Please note that all values here are machine-learned estimates of the indicated method's results, not actual calculations or measurements. Some random noise has been added.

Going by ML-estimated HSE, the association energy (energy cost of separating the pair) for neutral pair from neutral constituents for interstitial Pt next to substitutional N in diamond cubic elemental silicon (Fd-3m, No. 227) should be 1.6 eV.
This section concerns the Au(Si)–Sn(Ge) pair in zincblende Si0.5Ge0.5 (alloy in an ordered configuration), whose binding energy (neutral defects, energy cost of separating the pair) in ML-estimated HSE is 0.0 eV.
Modelling Sb on Si's site next to interstitial O in zinc-blende SiGe (F-43m, an ordered alloy) with ML-estimated HSE, one finds that the pair binding energy for neutral pair from neutral constituents (> 0 is attractive) is 0.4 eV.
In the ML-estimated HSE description of diamond cubic Si (Fd3̄m) containing an interstitial F atom attached to the dopant-decorated vacancy In3V, the sequential binding energy (energy with which the preformed neutral cluster holds one further neutral interstitial) is about 2.24 eV.
When B on Si's site next to interstitial Cr in zinc-blende SiGe (F-43m, an ordered alloy) is treated with ML-estimated HSE, the complex binding energy for neutral pair from neutral constituents (positive = bound) is 1.67 eV.
For one S atom in an interstitial position bound to a vacant site bordered by one Ga in substitutional positions in elemental silicon (Si) (remark: all defects neutral), the incremental interstitial binding energy expected from ML-estimated HSE is 5.6 eV.
Estimated sequential binding energy (energy with which the preformed neutral cluster holds one further neutral interstitial) for the complex formed when Al at an interstitial site joins the Zn3V cluster in diamond-cubic Ge (ML-estimated HSE): about 3.6 eV.
With ML-estimated HSE, the binding energy (positive if they attract) (between neutral defects) for the vacancy-Bi pair (Va_{Si}–Bi_{Si}) in zinc-blende Si0.5Ge0.5 (an ordered alloy) is about 2.04 eV.
This section concerns the Bi4V complex in diamond-cubic Ge (Fd-3m) with the O interstitial attached (remark: all defects neutral), whose binding energy of the added interstitial in ML-estimated HSE is about 0.26 eV.
The ML-estimated HSE functional places the binding energy (positive if they attract) (between neutral defects) for a Br–Ca defect pair (BrGe–CaGe) in zincblende Si$_{0.5}$Ge$_{0.5}$ (ordered alloy phase) at about 1.93 eV.
Within the ML-estimated HSE approximation, the interstitial detachment energy (cost of moving the added interstitial far from the cluster, all species neutral) for one Au atom in an interstitial position held at the vacancy-centred Zn3V cluster in elemental silicon takes the value about 3.51 eV.
